Machine-learning estimates, not calculations

Compound  Functional  Remark  Ideal work of separation (W_sep) [J m⁻²]
Zr5Ge3(10-10)/HfMo2(100)  ML-estimated r²SCAN+rVV10  -  4.02
P42/mnm IrO2(100) on R-3m NaRhO2(10-14)  ML-estimated r²SCAN+rVV10  this method failed a lab check: work of separation  1.86